{"compound": "fcc Al(100)/chalcopyrite MgGeAs2(100) interface", "method": "ML-r²SCAN+rVV10", "remark": "this method failed a lab check", "interfacial work of separation [J/m^2]": 1.27}
{"compound": "tetragonal CuAl2(211)/cubic LaS(100) interface", "method": "ML-r²SCAN+rVV10", "remark": "this method failed a lab check", "interfacial work of separation [J/m^2]": 1.46}
{"compound": "scheelite-type ZrGeO4(001)/cubic InP(100) interface, lattice match 2", "method": "ML-r²SCAN+rVV10", "remark": "this method failed a lab check", "interfacial work of separation [J/m^2]": 0.77}
{"compound": "I41md TaAs(001) on Fm-3m ScSe(100)", "method": "ML-r²SCAN+rVV10", "remark": "this method failed a lab check", "interfacial work of separation [J/m^2]": 2.51}
{"compound": "c-BN(110)/rhombohedral Al2O3(0001) interface", "method": "ML-r²SCAN+rVV10", "remark": "this method failed a lab check", "interfacial work of separation [J/m^2]": 0.98}
{"compound": "orthorhombic Cr3C2(001)/rhombohedral Al2O3(0001) interface", "method": "ML-r²SCAN+rVV10", "remark": "this method failed a lab check", "interfacial work of separation [J/m^2]": 1.84}
{"compound": "P21/m Pt6Si5(001) on R-3 BaSnF6(11-20)", "method": "ML-r²SCAN+rVV10", "remark": "this method failed a lab check", "interfacial work of separation [J/m^2]": 0.63}
{"compound": "trigonal CaCd2As2(0001)/cubic CuI(110) interface", "method": "ML-r²SCAN+rVV10", "remark": "this method failed a lab check", "interfacial work of separation [J/m^2]": 0.49}